Surrogate-model predictions

We ran ML-HSE06 on the Ga_C-K_i complex in 4H-SiC and found that its binding energy (Fermi level at the conduction band's bottom) is 0.79 eV.
When a complex of Al replacing a Si atom and Cd replacing a Si atom in silicon is calculated with ML-predicted HSE06, the binding energy when E_F lies at the valence band's top is 1.25 eV.
When Cu substituting Al and migrating via a Al vacancy, q = -4 in Al2O3 in R-3c (corundum) is calculated with surrogate HSE06, the migration barrier is 2.3 eV.
When Ba on Zr's site next to F on O's site in monoclinic ZrO2 is calculated with surrogate HSE06, the pair binding energy for a Fermi level at the conduction band's bottom is 0.77 eV.
We ran surrogate HSE06 on a nearest-neighbor pair of an extra, interstitial oxygen atom and a lithium interstitial in c-In2O3 and found that its complex binding energy, Li_i(+1) + O_i(0) → Li_i–O_i(+1) is 0.28 eV.
We ran ML-HSE06 on the first-neighbour pair formed by the B_Ca substitutional defect and P on the Ca sublattice in fluorite CaF2 and found that its complex binding energy with E_F at the conduction band's bottom is 1.13 eV.
We ran ML-estimated HSE06 on a Cu_i interstitial beside a zinc atom occupying a boron site in h-BN in P63/mmc and found that its binding energy (attraction positive) for Zn_B(-1) + Cu_i(+1) → Zn_B–Cu_i(0) is 1.9 eV.
We ran ML-predicted HSE06 on a nearest-neighbor pair of As on the O site and Al replacing a Si atom in zircon-type ZrSiO4 (remark: shallow levels aren't counted) and found that its location of ε(+6/+4) above the valence band edge is 0.38 eV.
When a single Cu interstitial adjacent to substitutional B on the La site in hexagonal La2O3 is calculated with ML-predicted HSE06 (remark: shallow levels aren't counted), the +3/+2 level relative to the VBM is 0.67 eV.
We ran estimated HSE06 on the first-neighbour pair formed by one As atom in place of a host In atom and the Sc-on-In substitution in zinc-blende InP in F-43m and found that its binding energy of the pair in charge state +1 is 0.07 eV.
When a Ga vacancy next to an extra, interstitial K atom in monoclinic Ga2O3 is calculated with ML-estimated HSE06 (remark: shallow levels aren't counted), the thermodynamic charge transition level (0/-1) from the valence band is 1.55 eV.
We ran surrogate HSE06 on a Si atom occupying a N site paired with an Al_i interstitial in wurtzite AlN (remark: shallow levels aren't counted) and found that its transition level above valence band (+4/+3) is 0.67 eV.
We ran ML-HSE06 on Ca on Ga's site next to interstitial C in zinc-blende GaP in F-43m and found that its binding energy for Ca_Ga(-1) + C_i(+1) → Ca_Ga–C_i(0) is 0.9 eV.
We ran estimated r2SCAN on the +3 state of interstitial La atoms in GaSb in F-43m (zinc-blende) and found that its long-range migration barrier is 1.33 eV.
When Ca_Al with a neighbouring V_Al in the -4 charge state in zinc-blende AlAs is calculated with ML-predicted HSE06, the migration barrier is 2.14 eV.
When vanadium hopping between interstitial positions in garnet Al$_5$Y$_3$O$_{12}$ in Ia$\bar{3}$d, No. 230 (charge state +2) is calculated with ML-predicted hybrid DFT (HSE06), the migration barrier is 1.2 eV.
We ran surrogate HSE06 on Si on N's site next to interstitial Cr in wurtzite GaN (remark: shallow levels aren't counted) and found that its energy of the +2/+1 transition below the conduction band bottom is 2 eV.
We ran ML-estimated HSE06 on Y substituting for Zr next to an O_i interstitial in Hf0.5Zr0.5O2 in hafnia's polar orthorhombic form, with Hf and Zr in alternate (001) planes and found that its binding energy with the Fermi level at mid-gap is 0.11 eV.
When a C_Si substitution paired with Nb at a Si site in α-quartz SiO2 is calculated with surrogate HSE06 (remark: shallow levels aren't counted), the 0/-1 transition level relative to the CBM (downward) is 2.18 eV.
We ran ML-estimated HSE06 on the nearest-neighbour pair of a single Se atom replacing C and S substituting for C in C in Fd-3m (remark: shallow levels aren't counted) and found that its thermodynamic charge transition level (+2/+1) from the valence band is 2.34 eV.
When substitutional Y on the Si site paired with one Nb atom in place of a host Si atom at nearest-neighbour distance in hafnon, HfSiO4 is calculated with estimated HSE06 (remark: shallow levels aren't counted), the transition level above valence band (+1/0) is 0.91 eV.
When an Ag_Cd substitution next to a vacant Cd site in zinc-blende CdTe in F-43m is calculated with estimated HSE06 (remark: shallow levels aren't counted), the E(-1/-2) − E_VBM is 0.92 eV.
We ran ML-HSE06 on interstitial Mo, q = +3 in Sc2O3 in Ia-3 (bixbyite) and found that its energy barrier for diffusion (excluding formation) is 2.37 eV.
We ran ML-HSE06 on a complex of Zn in place of one Ga atom and a Mn_i interstitial in InGaZnO4 in P2/m (an ordered alloy) (remark: shallow levels aren't counted) and found that its +3/+2 transition level relative to the CBM (downward) is 2.35 eV.
We ran estimated HSE06 on interstitially diffusing Ni in charge state 0 in wurtzite ZnO and found that its hopping barrier for long-range diffusion is 0.74 eV.
We ran ML-predicted HSE06 on substitutional Sr on the Hf site immediately neighbouring the Na interstitial in ferroelectric orthorhombic HfO2 and found that its binding energy (positive if they attract) (Sr_Hf(0) + Na_i(+1) → Sr_Hf–Na_i(+1)) is 0.31 eV.
We ran ML-predicted HSE06 on substitutional C on the Te sublattice next to a Cl_Te substitution in zinc-blende ZnTe and found that its binding energy of the pair in charge state +1 is 0.27 eV.
We ran ML-HSE06 on the 1NN complex of the C_Ge substitutional defect with a single Ge vacancy in quartz-type GeO2 and found that its energy gain upon C_Ge(0) + v_Ge(-1) → C_Ge–v_Ge(-1) is 1.23 eV.
When the Al_Sr-Ni_Ti complex in tetragonal SrTiO3 is calculated with ML-HSE06, the binding energy with the Fermi level at the conduction band's bottom is 0.12 eV.
We ran ML-predicted r2SCAN on mobile interstitial Sb with charge +3 in YOF (rhombohedral) and found that its activation energy for migration is 2.15 eV.
We ran ML-HSE06 on a nearest-neighbor pair of an extra, interstitial Mn atom and a Nb_Mg substitution in rock-salt MgO (remark: shallow levels aren't counted) and found that its transition level above valence band (+1/0) is 5.09 eV.
When substitutional Be on the Sn site with the Nb-on-Sn substitution as its nearest neighbour in rutile SnO2 in P42/mnm is calculated with ML-HSE06 (remark: shallow levels aren't counted), the +2/+1 charge-state transition energy above the VBM is 0.14 eV.